ML-r²SCAN+rVV10 predicts that I23 Bi12SiO20(100) on I-42d CdSnAs2(110) (remark: this method failed a lab check) has an interfacial work of separation of 0.7 J/m2.
ML-r²SCAN+rVV10 predicts that the orthorhombic LaGaO₃(100)/columbite-type CaNb₂O₆(100) interface (remark: this method failed a lab check) has an interfacial work of separation of 1.3 J/m2.
ML-r²SCAN+rVV10 gives the cubic BaMoO₃(100)/NaCl-type InTe(100) interface (remark: this method failed a lab check) an interfacial work of separation of 1.0 J/m2.
ML-r²SCAN+rVV10 predicts that the hexagonal close-packed Lu(0001)/cubic GaSb(110) interface (remark: this method failed a lab check) has an interfacial work of separation of 2.2 J/m2.
ML-r²SCAN+rVV10 predicts that the hexagonal Hf₂S(0001)/orthorhombic TiSi(001) interface (remark: this method failed a lab check) has an interfacial work of separation of 3.6 J/m2.
ML-r²SCAN+rVV10 predicts that Fd-3m YPt2(100) on Pm-3m CoAl(100) (remark: this method failed a lab check) has an interfacial work of separation of 4.3 J/m2.
ML-r²SCAN+rVV10 gives Fm-3m Ag(100) on R-3m Th3N4(0001) (remark: this method failed a lab check) an interfacial work of separation of 1.0 J/m2.
ML-r²SCAN+rVV10 gives the orthorhombic Nb₅B₆(010)/orthorhombic Ge₂ON₂(110) interface (remark: this method failed a lab check) an interfacial work of separation of 3.4 J/m2.